ML-r2SCAN gives a dilute Ga impurity in W in Pm-3n, No. 223 a solution enthalpy referenced to the pure solute element of 0.50 eV.
ML-r2SCAN predicts that YRu4Mo4 in I4_1/acd, No. 142 has a heat of formation of -0.03 eV atom⁻¹.
ML-HSE06 with spin–orbit coupling gives the ZnSe–MgS1−xTex (x = 0.125) heterointerface (substrate: GaAs0.5P0.5(110)) (remark: this method failed a lab check) a valence-band edge of ZnSe above that of MgS0.875Te0.125 of 0.60 eV.
ML-r2SCAN+rVV10 predicts that the K(110)/V2O5(001) interface (remark: this method failed a lab check) has a work of separation (WoS) of 1.95 J/m2.